Surrogate-model predictions

{"formula": "wurtzite AlN", "sg": "P63mc", "case": "nearest-neighbor pair of interstitial cobalt and a V_N vacancy", "xc": "surrogate HSE06", "binding energy (positive if they attract) (v_N(-1) + Co_i(-1) → v_N–Co_i(-2)) [eV]": 3.03}
{"formula": "Hf0.5Zr0.5O2 in hafnia's polar orthorhombic form, with Hf and Zr in alternate (001) planes", "case": "P_O substitution next to Sr on the Hf site", "xc": "ML-predicted HSE06", "remark": "shallow levels aren't counted", "transition level for +5/+3 relative to the VBM [eV]": 1.68}
{"formula": "rhombohedral LaAlO3", "sg": "R-3c", "case": "B substituting for La paired with F replacing an O atom", "xc": "ML-predicted HSE06", "fixed-charge binding energy (q = -3) [eV]": 1.11}
{"formula": "m-ZrO2", "case": "Hf occupying one Zr site immediately neighbouring the K-on-Zr substitution", "xc": "ML-predicted HSE06", "binding energy (positive if they attract) (Hf_Zr(0) + K_Zr(+1) → Hf_Zr–K_Zr(+1)) [eV]": -0.01}
{"formula": "bixbyite In2O3", "sg": "Ia-3", "case": "Zr on In's site next to interstitial vanadium (V, which isn't a vacancy)", "xc": "ML-predicted HSE06", "binding energy (neutral defects, energy cost of separating the pair) [eV]": -0.32}
{"formula": "4H-SiC", "case": "Ge on Si's site next to Zn on Si's site", "xc": "ML-HSE06", "remark": "shallow levels aren't counted", "energy of the 0/-1 transition above the valence band top [eV]": 0.43}
{"formula": "BN", "sg": "F-43m", "case": "empty B lattice site and substitutional Ga on the B site on neighbouring sites", "xc": "ML-HSE06", "remark": "shallow levels aren't counted", "(+1/0) level measured from the valence band maximum [eV]": 0.09}
{"formula": "rutile (TiO2)", "case": "complex of Li replacing a Ti atom and a Mg_Ti substitution", "xc": "ML-estimated HSE06", "remark": "shallow levels aren't counted", "location of ε(-1/-3) above the valence band edge [eV]": 0.65}
{"formula": "β-Ga2O3", "case": "Be_Ga-P_O complex", "xc": "estimated HSE06", "remark": "shallow levels aren't counted", "-1/-2 thermodynamic level (from VBM) [eV]": 3.39}
{"formula": "HfO2", "sg": "Pca21", "case": "Li on Hf's site next to Sr on Hf's site", "xc": "ML-HSE06", "binding energy (positive if they attract) (Li_Hf(0) + Sr_Hf(0) → Li_Hf–Sr_Hf(0)) [eV]": 1.7}
{"formula": "InGaZnO4", "sg": "P2/m", "case": "B interstitial in the +1 charge state, ordered crystalline", "xc": "estimated HSE06", "hopping barrier for long-range diffusion [eV]": 1.39}
{"formula": "zinc-blende GaAs", "case": "B on the Ga site beside an Al_Ga substitution", "xc": "ML-predicted HSE06", "binding energy (positive if they attract) (between neutral defects) [eV]": -0.02}
{"formula": "SiGe, ordered as zinc blende (the real alloy is random)", "case": "Ba atom occupying a Ge site next to Bi in place of one Si atom", "xc": "ML-HSE06", "E_B (neutral) [eV]": 1.27}
{"formula": "hexagonal La2O3", "case": "C_O-C_O complex", "xc": "ML-estimated HSE06", "remark": "shallow levels aren't counted", "transition level for -1/-2 relative to the VBM [eV]": 4.11}
{"formula": "zinc-blende ZnS", "case": "Sn_Zn-O_i complex", "xc": "estimated HSE06", "binding energy (positive if they attract) (Fermi level at the valence band's top) [eV]": 0.07}
{"formula": "c-Si", "case": "Pd in place of one Si atom next to Te replacing a Si atom", "xc": "surrogate HSE06", "remark": "shallow levels aren't counted", "transition level above valence band (+2/+1) [eV]": 0.25}
{"formula": "zinc-blende ZnSe", "sg": "F-43m", "case": "Si-on-Se substitution as a nearest neighbour of N occupying one Se site", "xc": "ML-predicted HSE06", "association energy for N_Se(-1) + Si_Se(+2) → N_Se–Si_Se(+1) [eV]": 1.65}
{"formula": "TaN", "case": "vacancy-assisted F on Ta sites (with V_Ta), WC-type", "xc": "ML-predicted r2SCAN", "migration barrier [eV]": 3.81}
{"formula": "theta-Al2O3", "case": "N-on-O substitution and Ni occupying one Al site on neighbouring sites", "xc": "ML-estimated HSE06", "binding energy (positive if they attract) (N_O(+2) + Ni_Al(+1) → N_O–Ni_Al(+3)) [eV]": 1.48}
{"formula": "zinc-blende CdTe", "case": "Ge on the Cd site paired with a Cd vacancy [-2]", "xc": "surrogate r2SCAN", "long-range migration barrier [eV]": 1.61}
{"formula": "cubic Sc2O3", "case": "1NN complex of a single Zn atom replacing Sc with interstitial Fe", "xc": "ML-HSE06", "remark": "shallow levels aren't counted", "transition level above valence band (-1/-3) [eV]": 5.49}
{"formula": "wurtzite ZnO", "case": "first-neighbour pair formed by the C_i defect and Si substituting for Zn", "xc": "ML-HSE06", "complex binding energy with E_F at mid-gap [eV]": -0.26}
{"formula": "zinc-blende GaSb", "sg": "F-43m", "case": "Re on Ga's site next to S on Sb's site", "xc": "surrogate HSE06", "remark": "shallow levels aren't counted", "thermodynamic charge transition level (+1/0) from the valence band [eV]": 0.44}
{"formula": "α-quartz SiO2", "sg": "P3221", "case": "Ge at a site normally held by Si immediately neighbouring the Cd-on-Si substitution", "xc": "surrogate HSE06", "remark": "shallow levels aren't counted", "-1/-2 thermodynamic level (from VBM) [eV]": 2.95}
{"formula": "tetragonal SrTiO3", "sg": "I4/mcm", "case": "substitutional As on the Ti sublattice paired with a V_O vacancy", "xc": "ML-HSE06", "remark": "shallow levels aren't counted", "ε(+3/+1) − E_V [eV]": 2.79}
{"formula": "argutite (GeO2)", "case": "C interstitial next to substitutional Cl on the O site", "xc": "ML-predicted HSE06", "remark": "shallow levels aren't counted", "(+2/+1) level measured from the valence band maximum [eV]": 2.32}
{"formula": "CaF2", "sg": "Fm-3m", "case": "interstitial Co next to interstitial Na", "xc": "ML-estimated HSE06", "binding energy when E_F lies at the conduction band's bottom [eV]": 0.3}
{"formula": "diamond", "case": "interstitial Li directly beside the Ga_C substitutional defect", "xc": "surrogate HSE06", "charge-neutral pair binding energy [eV]": 5.6}
{"formula": "cubic Y2O3", "sg": "Ia-3", "case": "hafnium substituting for yttrium next to a Zn_Y substitution", "xc": "ML-predicted HSE06", "energy released by the reaction Hf_Y(+1) + Zn_Y(+1) → Hf_Y–Zn_Y(+2) [eV]": 0.08}
{"formula": "bulk 2H-WSe2", "case": "complex of an Al_W substitution and Al in place of one W atom", "xc": "ML-estimated HSE06", "energy gain upon Al_W(-1) + Al_W(-1) → Al_W–Al_W(-2) [eV]": 0.1}
{"formula": "wurtzite GaN", "case": "single C interstitial and C on the Ga sublattice on neighbouring sites", "xc": "ML-predicted HSE06", "remark": "shallow levels aren't counted", "+2/+1 level, VBM-referenced [eV]": 1.22}
{"formula": "zinc-blende InP", "sg": "F-43m", "case": "Y_In substitutional defect directly beside Mn occupying one In site", "xc": "surrogate HSE06", "remark": "shallow levels aren't counted", "transition level above valence band (+1/0) [eV]": 0.23}